Estimates from a network trained on simulations for real and hypothetical materials

According to ML-r2SCAN meta-GGA, the (100) surface of Ca2VN3 [Cmce] (from the bulk band edges) has an ionization potential of 2.8 eV.